Estimates from a network trained on simulations (not simulated directly).

- hexagonal MgTa4O11 (P6_322), V_Ta[0] defect, Ta-rich: ML-r2SCAN ΔEf without atomic relaxation 20.4 eV
- hexagonal Al4Ag6Sn3Ge (P6_3/mmc), V_Al[0] defect, Al-rich: ML-r2SCAN ΔEf without atomic relaxation 0.83 eV
- cubic SrRe15Sb12Pd6Pt4 (Im-3), V_Sr[0] defect, Sr-rich: ML-r2SCAN ΔEf without atomic relaxation 3.70 eV
- tetragonal AgHg2GaTe4 (I-42m), V_Ga[0] defect, Ga-rich: ML-r2SCAN+rVV10 ΔEf without atomic relaxation 3.12 eV
- orthorhombic Y3Te4 (Pbam), V_Te[0] defect, Te-rich: ML-r2SCAN ΔEf without atomic relaxation 3.94 eV
- tetragonal CaNiGa5 (P4/mmm), V_Ni[0] defect, Ni-rich: ML-r2SCAN ΔEf without atomic relaxation 1.86 eV
- Zn3Sn (Cmcm), neutral Zn vacancy, Zn-rich: ML-r2SCAN ΔEf without atomic relaxation 0.431 eV
- triclinic Lu2VFe2PO12 (P-1), v_O[0] defect, O-rich: ML-r2SCAN ΔEf without atomic relaxation 2.29 eV
- cubic URuSr3 (Pm-3n), V_Ru[0] defect, Ru-rich: ML-r2SCAN ΔEf without atomic relaxation 1.25 eV
- tetragonal Ba3Sc2Cr2P2O5 (I4/mmm), V_Sc[0] defect, Sc-rich: ML-r2SCAN ΔEf without atomic relaxation 11.4 eV
- trigonal Y6Ir2Pd (P-3m1), V_Y[0] defect, Y-rich: ML-r2SCAN ΔEf without atomic relaxation 2.36 eV
- cubic Pd2TiAl (Fm-3m), V_Pd[0] defect, Pd-rich: ML-r2SCAN ΔEf without atomic relaxation 2.04 eV
- monoclinic Sc5SeS5 (C2/m), V_Se[0] defect, Se-rich: ML-r2SCAN ΔEf without atomic relaxation 4.24 eV
- orthorhombic Ti5Cr4 (Pnma), V_Cr[0] defect, Cr-rich: ML-r2SCAN ΔEf without atomic relaxation 1.56 eV
- triclinic Hf4Ni2Br9 (P-1), V_Hf[0] defect, Hf-rich: ML-r2SCAN ΔEf without atomic relaxation 2.94 eV
- monoclinic NbON (P2_1/c), V_N[0] defect, N-rich: ML-r2SCAN ΔEf without atomic relaxation 3.13 eV
- orthorhombic PdIn2 (Fddd), V_Pd[0] defect, Pd-rich: ML-r2SCAN ΔEf without atomic relaxation 1.57 eV
- orthorhombic YTi2O4 (Pbcm), V_Ti[0] defect, Ti-rich: ML-r2SCAN ΔEf without atomic relaxation 3.65 eV
- Y5Zn5Cu9Mo2Pd (P4/mmm), neutral Mo vacancy, Mo-rich: ML-r2SCAN ΔEf without atomic relaxation 1.11 eV
- LiAlC (P63/mmc), neutral Li vacancy, Li-rich: ML-r2SCAN ΔEf without atomic relaxation 2.13 eV
- monoclinic Ba2Sc2(La2O5)(LaO3)2 (C2/c), V_O[0] defect, O-rich: ML-r2SCAN ΔEf without atomic relaxation 6.8 eV
- tetragonal MgRuSn4 (I4/mcm), V_Ru[0] defect, Ru-rich: ML-r2SCAN ΔEf without atomic relaxation 2.57 eV
- tetragonal BaAgSe2F11 (I4_1/a), V_F[0] defect, F-rich: ML-r2SCAN ΔEf without atomic relaxation 3.37 eV
- cubic Ho6Zn23 (Fm-3m), V_Ho[0] defect, Ho-rich: ML-r2SCAN ΔEf without atomic relaxation 3.02 eV